Estimates for ideal, clean interfaces

Ti5Al2C3 (0001) (R-3m)/ZrPtGe (001) (Pnma) by surrogate r²SCAN+rVV10 -> work of separation 4.43 J/m²
Nb2B3 (010) (Cmcm)/BAsO4 (100) (I-4) by surrogate r²SCAN+rVV10 (remark: this method failed a lab check: work of separation) -> work of separation 2.91 J/m²
ScCl3 (0001) (R-3)/WSe2 (0001) (P63/mmc) by surrogate r²SCAN+rVV10 -> work of separation 0.22 J/m²
Sc(0001) on MoO2(−101) (tugarinovite structure) by surrogate r²SCAN+rVV10 (remark: this method has passed no lab check, and failed one on pairs that react) -> work of separation 3.96 J/m²
Im-3m V(100) on Fm-3m Fe3Si(100) by surrogate r²SCAN+rVV10 -> work of separation 5.01 J/m²
Rb2ZnCl4 (001) (Pnma)/CdUO4 (010) (Cmmm) by surrogate r²SCAN+rVV10 -> work of separation 0.32 J/m²
HfMo2 (111) (Fd-3m)/Zn (10-10) (P63/mmc) by surrogate r²SCAN+rVV10 -> work of separation 3.67 J/m²
Fm-3m Li3Sb(110) on R-3m CuInO2(01-12) by surrogate r²SCAN+rVV10 -> work of separation 1.02 J/m²
Zr5Al3C (10-10) (P63/mcm)/K2SiF6 (110) (Fm-3m) by surrogate r²SCAN+rVV10 (remark: this method failed a lab check: work of separation) -> work of separation 0.64 J/m²
Pnma MgB4(100) on Pnma GeSe(100) by surrogate r²SCAN+rVV10 -> work of separation 0.56 J/m²
YRh2 (110) (Fd-3m)/BaF2 (110) (Fm-3m) by surrogate r²SCAN+rVV10 (remark: this method failed a lab check: work of separation) -> work of separation 1.25 J/m²
TiRe (110) (Pm-3m)/Ti5Te4 (110) (I4/m) by surrogate r²SCAN+rVV10 -> work of separation 2.49 J/m²
BaS3 (100) (P-421m)/TiPtSn (100) (F-43m) by surrogate r²SCAN+rVV10 -> work of separation 1.78 J/m²
TaSe3 (10-1) (P21/m)/Zr (10-10) (P63/mmc) by surrogate r²SCAN+rVV10 -> work of separation 2.45 J/m²
BN (0001) (P63/mmc)/ZnTiO3 (0001) (R-3) by surrogate r²SCAN+rVV10 -> work of separation 0.51 J/m²
Au(001) on NiSi(111) (MnP structure) by surrogate r²SCAN+rVV10 (remark: this method has passed no lab check, and failed one on pairs that react) -> work of separation 2.55 J/m²